Machine-learning estimates for known or invented materials (not calculations).

We ran ML-r2SCAN on ZnSbAsO6 (space group P-31c) and found that its estimated energy gap is 2.58 eV.
We ran ML-r2SCAN on Y15Al3Co4Ni2 (space group C2/c) and found that its estimated energy gap is 0.00 eV.